Machine-learned estimates follow: all values approximate what the named method would give, and none is a calculation or measurement. Some random noise has been added.

We report the ML-r2SCAN+rVV10 work of separation after relaxation for Cu(001) bonded to VSi-ended V3Si(001) (A15 structure) with Al at a dose of 1.4e15 cm^-2 in between (remark: this method has passed no lab check, and failed one on pairs that react) as 3.4 J/m2.
Going by ML-r2SCAN+rVV10, the work of separation (relaxed separated slabs minus the joined interface, per unit area, with the impurity on its preferred side) for the Pt(001)/berlinite-type GaPO4(01-12) stack with a sheet density of 6.0e14 N atoms per cm² between the layers (remark: this method failed a lab check: a work of adhesion's change between two substrates) should be 0.27 J/m2.
[ML-HSE06] The binding energy (drop in energy from two distant neutral defects to one neutral pair) for F at an interstitial site and Zr on the Cd sublattice in adjacent positions in the zinc-blende CdTe lattice is 2.9 eV.
Here the binding energy (neutral pair relative to its separate neutral parts, positive if bound) for zinc-blende ZnSe containing Cl at a site normally held by Se and one Sb atom in place of a host Se atom as nearest neighbours is given by ML-HSE06 as about 2.3 eV.
Applied to one Pd atom in an interstitial position next to one Re atom in place of a host Ga atom in In0.5Ga0.5As, with In and Ga in alternate (001) planes (the real alloy is mostly random), ML-HSE06 gives the neutral complex binding energy as 0.9 eV.
